NiBi₆Se₂ in P6̄2m by ML-r²SCAN => incompressibility 45 GPa
Be₅Na₅Rb₂K₃F₂₀ in I4̄2m by ML-HSE06 => ion-clamped dielectric constant 1.9
Sr₃BaGe₄N₈ in I4̄2d by an ML model of an optimally tuned hybrid with spin-orbit coupling => predicted band gap 3.9 eV
amorphous Hf73Ta22Ti5 oxide by ML-r²SCAN with HSE06's shift (remark: a learned potential made the glass; this method failed a lab check) => predicted E_Tauc 4.7 eV